Machine-learning estimates, not calculations

| Crystal | Method | Remark | Interfacial work of separation [J/m²] |
|---|---|---|---|
| BiF3(101)/CaAgP(10-10) stack | ML-predicted r2SCAN+rVV10 | - | 1.81 |
| CdBr2(0001)/Ca3SiO(110) stack | ML-predicted r2SCAN+rVV10 | - | 0.42 |
| Ca4Bi2O(001)/CrN(100) stack | ML-predicted r2SCAN+rVV10 | - | 1.09 |
| Pm-3m YbIn(111) on F-43m AgI(111)B | ML-predicted r2SCAN+rVV10 | this method failed a lab check: work of separation | 1.09 |
| Pb(001)/ZrSi(210) interface | ML-predicted r2SCAN+rVV10 | this method has passed no lab check, and failed one on pairs that react | 1.29 |
| SnO(001)/BaMoO4(112) stack | ML-predicted r2SCAN+rVV10 | - | 0.4 |
| LaTaO4(100)/La2Zr2O7(110) stack | ML-predicted r2SCAN+rVV10 | - | 1.32 |
| TiAlN2(001) [rock salt (100)]/LaZn5(0001) stack | ML-predicted r2SCAN+rVV10 | - | 1.93 |
| ZrTe(10-11)/CaNb2O4(010) stack | ML-predicted r2SCAN+rVV10 | this method failed a lab check: work of separation | 0.9 |
| Rh(001)/TaN-terminated tungsten carbide-type TaN(10−11) interface | ML-predicted r2SCAN+rVV10 | this method has passed no lab check, and failed one on pairs that react | 4.37 |
| Fd-3m LaMg2(111) on P-3m1 Ta2C(0001) | ML-predicted r2SCAN+rVV10 | - | 3.18 |
| Pt(111)/ZrSi(111) interface | ML-predicted r2SCAN+rVV10 | this method has passed no lab check, and failed one on pairs that react | 4.56 |